Calculated results with some random noise added

monoclinic HfO2, O monovacancy immediately neighbouring one H atom in an interstitial position; approximate HSE06; defect-pair binding energy for v_O(-1) + H_i(-1) → v_O–H_i(-2) 0.46 eV